{"formula": "Zr2SiSn2", "sg": "Pmma, orthorhombic", "xc": "ML-r2SCAN", "intraband plasma frequency [eV]": 3.4}
{"formula": "BaZrZn2Ga3Ni7", "sg": "Cm, monoclinic", "xc": "ML-r2SCAN", "electrical resistivity at 300 K [uOhm cm]": 30}
{"formula": "Sr6Zn5", "sg": "Immm", "xc": "ML-r2SCAN", "bulk modulus B [GPa]": 24}
{"formula": "a-Se-As-S-Si (12 at.% As, 10 at.% S and 7 at.% Si, balance Se)", "xc": "ML-r2SCAN with HSE06's shift", "remark": "a learned potential made the glass; this method failed a lab check", "estimated band gap energy by the Tauc method [eV]": 1.6}